{"compound": "Be₁₀Zn₃Ge₄S₂₂", "space_group": "R3̄m", "system": "S-site vacancy", "method": "ML-HSE06", "remark": "further charges may be stable", "E(0/-) - E_VBM [eV]": 2.0}
{"compound": "wurtzite-derived Mg₂PN₃", "system": "C atom occupying a N lattice site", "method": "ML-DD-RSH-CAM", "remark": "further charges may be stable", "E(0/-) - E_VBM [eV]": 2.2}
{"compound": "Zn₂SnO₄", "space_group": "Imma", "system": "Ni atom occupying a Sn lattice site", "method": "ML-r²SCAN with HSE06 band edges", "remark": "further charges may be stable", "E(0/-) - E_VBM [eV]": 1.4}
{"compound": "ZnTiO3", "space_group": "R3c", "system": "N on O's site", "method": "ML-r²SCAN with HSE06 band edges", "remark": "further charges may be stable", "E(0/-) - E_VBM [eV]": 1.6}
{"compound": "Ga₂Se₃", "space_group": "Cc", "system": "N atom occupying a Se lattice site", "method": "ML-r²SCAN with HSE06 band edges", "remark": "further charges may be stable", "E(0/-) - E_VBM [eV]": 0.3}
{"compound": "ZrO₂", "space_group": "P2₁/c", "system": "Fe atom occupying a Zr lattice site", "method": "ML-PBE0", "remark": "further charges may be stable", "E(0/-) - E_VBM [eV]": 1.0}
{"compound": "Ga₂GeSe", "space_group": "I4̄2d", "system": "Ge antisite on the Ga site", "method": "ML-HSE06", "remark": "further charges may be stable", "E(0/-) - E_VBM [eV]": 1.3}
{"compound": "YCuO2", "space_group": "P63/mmc", "system": "Ni on Cu's site", "method": "ML-HSE06", "remark": "further charges may be stable", "E(0/-) - E_VBM [eV]": 2.6}
{"compound": "Sr₃Al₂As₄", "space_group": "C2/c", "system": "As-site vacancy", "method": "ML-HSE06", "remark": "further charges may be stable", "E(0/-) - E_VBM [eV]": 1.4}
{"compound": "CaGeSiO₅", "space_group": "C2/c", "system": "Nd atom occupying a Ca lattice site", "method": "ML-DD-RSH-CAM", "remark": "further charges may be stable; 4f levels left out", "E(0/-) - E_VBM [eV]": 7.1}
{"compound": "Rb₃OI", "space_group": "Pm3̄m", "system": "O self-interstitial", "method": "ML-HSE06", "remark": "further charges may be stable", "E(0/-) - E_VBM [eV]": 1.6}
{"compound": "Hf₃O₃N₂", "space_group": "Cm", "system": "N self-interstitial", "method": "ML-DD-RSH-CAM", "remark": "further charges may be stable", "E(0/-) - E_VBM [eV]": 2.5}
{"compound": "SrPb₂Se₃", "space_group": "Immm", "system": "N atom occupying a Se lattice site", "method": "ML-HSE06", "remark": "further charges may be stable", "E(0/-) - E_VBM [eV]": 0.0}
{"compound": "Be₂Ge₂AsP₃", "space_group": "C2", "system": "C atom occupying a P lattice site", "method": "ML-r²SCAN with HSE06 band edges", "remark": "further charges may be stable", "E(0/-) - E_VBM [eV]": 0.0}
{"compound": "Zn3BeSe4", "space_group": "P-43m", "system": "Li on Be's site", "method": "ML-HSE06", "remark": "further charges may be stable", "E(0/-) - E_VBM [eV]": 0.1}
{"compound": "In₃O₃(PO₄)", "space_group": "R3m", "system": "C atom occupying an O lattice site", "method": "ML-r²SCAN with HSE06 band edges", "remark": "further charges may be stable", "E(0/-) - E_VBM [eV]": 2.8}
{"compound": "Sm₂Ti₂O₅S₂", "space_group": "I4/mmm", "system": "N atom occupying a S lattice site", "method": "ML-r²SCAN with HSE06 band edges", "remark": "further charges may be stable; 4f levels left out", "E(0/-) - E_VBM [eV]": 0.3}
{"compound": "BeSiAsP", "space_group": "I2₁2₁2₁", "system": "Al atom occupying a Si lattice site", "method": "ML-DD-RSH-CAM", "remark": "further charges may be stable", "E(0/-) - E_VBM [eV]": 0.0}
{"compound": "YScO₂(O₂)", "space_group": "Cm", "system": "Cl atom occupying an O lattice site", "method": "ML-HSE06", "remark": "further charges may be stable", "E(0/-) - E_VBM [eV]": 2.5}
{"compound": "Rb₂ZnSiS₄", "space_group": "I4̄", "system": "Zn antisite on the Si site", "method": "ML-HSE06", "remark": "further charges may be stable", "E(0/-) - E_VBM [eV]": 1.3}
{"compound": "CrMo₂SbO₉", "space_group": "C2/c", "system": "Pm atom occupying a Mo lattice site", "method": "ML-r²SCAN with HSE06 band edges", "remark": "further charges may be stable; 4f levels left out", "E(0/-) - E_VBM [eV]": 1.6}
{"compound": "NiAl2S4", "space_group": "P4122", "system": "Cl on S's site", "method": "ML-DD-RSH-CAM", "remark": "further charges may be stable", "E(0/-) - E_VBM [eV]": 3.0}
{"compound": "La₃SbO₃", "space_group": "C2/m", "system": "Cl atom occupying an O lattice site", "method": "ML-r²SCAN with HSE06 band edges", "remark": "further charges may be stable", "E(0/-) - E_VBM [eV]": 0.7}
{"compound": "SnCuS2", "space_group": "P21/c", "system": "S vacancy", "method": "ML-r²SCAN with HSE06 band edges", "remark": "further charges may be stable", "E(0/-) - E_VBM [eV]": 0.9}